Crystal; Theory; Remark; Band offset VBM(InAs) − VBM(In0.25Ga0.75Sb) [eV]
interface of InAs with InxGa1−xSb (x = 0.25), (110) orientation, at the in-plane lattice constant of AlAs; ML-HSE06 with spin–orbit coupling; this method failed a lab check; -0.84